Task: estimate the ML-r2SCAN meta-GGA result for Ag5PdSr6 [Cmmm].
Answer: electron-phonon resistivity at 300 K 17.7 μΩ·cm

Q: What does ML-r2SCAN+rVV10 with HSE06 band edges give for the Gd_Nd defect in NdTlS2 [R-3m] (in the growth that favours it most) (remark: further charges may be stable)?
A: The ΔH_f (E_F = E_VBM + E_g/2) is -0.16 eV.

Q: What does ML-HSE06 hybrid DFT give for CdNaKTe2 [P21]?
A: The predicted band gap E_g is 2.19 eV.

Q: What does ML-r2SCAN with HSE06 band edges give for the Ca_Nd defect in Nd4Na5Si4O16F [I-4] (in the growth that favours it most) (remark: further charges may be stable)?
A: The ΔH_f (E_F = E_VBM + E_g/2) is -0.23 eV.

Task: estimate the ML-r2SCAN+rVV10 result for the Ta(111)/ML BiOI contact.
Answer: energy per unit area to separate the interface into unrelaxed slabs 0.97 J m⁻²

Task: estimate the ML-r2SCAN+rVV10 with HSE06 band edges result for a P63mc AlN(11-20)/F-43m InAs(110) junction.
Answer: valence band step from the substrate to the film -2.04 eV

Task: estimate the ML-r2SCAN+rVV10 with HSE06 band edges result for a Pnma NdBO3(101)/I41/a SrWO4(101) junction (remark: 4f levels left out).
Answer: valence band step from the substrate to the film 0.58 eV

Task: estimate the ML-r2SCAN meta-GGA result for an amorphous SiO2/HfO2 gate stack with 75% C–25% Mg oxide dipole layer (remark: a learned potential made the glass; this method failed a lab check; the HfO2 is largely crystalline).
Answer: shift in threshold voltage -0.544 V